Estimates, from a fitted model

compound | ML-estimated thermal conductivity λ [W/(m K)]
CsGdMo$_{2}$S$_{8}$ is 1.33
BiEuBaS$_{3}$F is 0.84
Bi$_{3}$Ir is 2.33
GdCo4P12 (Im-3) is 8.5
VTa$_{3}$Se$_{6}$ is 2.03
PrLiSi is 2.67
Ga$_{2}$Nd$_{5}$Sb$_{6}$ is 5.1
YbYSe$_{3}$ is 1.27